ML estimates for real and hypothetical materials (not first-principles results):

ML-r²SCAN run on In4ZnSb4S [R3m, rhombohedral] finished: compression modulus = 46 GPa
ML-r²SCAN run on GaIn3Se6 [I4_1/amd, tetragonal] finished: compression modulus = 45 GPa
ML-r²SCAN+U+rVV10 run on copper(II) sulfate [Pnnm, orthorhombic] finished: compression modulus = 66 GPa
ML-r²SCAN run on Al3ZnSr [I4mm, tetragonal] finished: compression modulus = 61 GPa
ML-r²SCAN run on AlAgCs2F6 [Fm-3m, cubic] finished: compression modulus = 52 GPa
ML-r²SCAN run on O15C24N13 [C2/m, monoclinic] finished: compression modulus = 16 GPa
ML-r²SCAN run on InZnCa3Sr3 [P6_3/m, hexagonal] finished: compression modulus = 20 GPa
ML-r²SCAN run on Ca3Zn2Ge2Os4 [I4/mmm] finished: compression modulus = 81 GPa
ML-r²SCAN run on VTi2S6 [C2/m, monoclinic] finished: compression modulus = 32 GPa
ML-r²SCAN run on SnCu2Pu3Dy2S12 [P1, triclinic] finished: compression modulus = 68 GPa
ML-r²SCAN run on ZrZnSr3Se2S4 [C2/c, monoclinic] finished: compression modulus = 49 GPa
ML-r²SCAN run on ZrTi2In4 [I4/mmm] finished: compression modulus = 95 GPa
ML-r²SCAN run on W6Mo2Ga5Sc15 [Pmmm, orthorhombic] finished: compression modulus = 104 GPa
ML-r²SCAN+rVV10 run on CrK2P2S7 [C2/m, monoclinic] finished: compression modulus = 20 GPa
ML-r²SCAN run on La5HfAlCo3Mo [P3m1] finished: compression modulus = 47 GPa
ML-r²SCAN+rVV10 run on CaBa4S5 [R-3m, rhombohedral] finished: compression modulus = 49 GPa
ML-r²SCAN run on Sr2Te [R-3m, rhombohedral] finished: compression modulus = 19 GPa
ML-r²SCAN run on K2O2 [I41/acd] finished: compression modulus = 35 GPa
ML-r²SCAN run on Mg3Zn5SiNi2Au [Pmc2_1, orthorhombic] finished: compression modulus = 98 GPa
ML-r²SCAN run on Na4MgZn3H12 [P2/c] finished: compression modulus = 29 GPa
ML-r²SCAN run on Ga2Be9W [P4/mmm, tetragonal] finished: compression modulus = 140 GPa
ML-r²SCAN run on Li3GaH [Pm-3m] finished: compression modulus = 35 GPa
ML-r²SCAN run on Sn3Ba3N4 [F-43m, cubic] finished: compression modulus = 51 GPa
ML-r²SCAN run on Y2Sn2C3O [R-3m, rhombohedral] finished: compression modulus = 137 GPa
ML-r²SCAN run on PdIr4Co2Fe4Sc4 [Fm-3m, cubic] finished: compression modulus = 171 GPa
ML-r²SCAN run on Zr2ThN4 [Fd-3m, cubic] finished: compression modulus = 190 GPa
ML-r²SCAN run on Ca2Mg2SiSnO8 [P-1, triclinic] finished: compression modulus = 115 GPa
ML-r²SCAN run on IrGaZnSc3Nd2O12 [P2, monoclinic] finished: compression modulus = 175 GPa
ML-r²SCAN run on SnNi5La12 [Immm, orthorhombic] finished: compression modulus = 40 GPa
ML-r²SCAN run on GaZnIrRu [F-43m, cubic] finished: compression modulus = 231 GPa
ML-r²SCAN+rVV10 run on HgSr4Te5 [I4/mmm, tetragonal] finished: compression modulus = 37 GPa
ML-r²SCAN run on Cu4PtMg5 [P4/mmm, tetragonal] finished: compression modulus = 85 GPa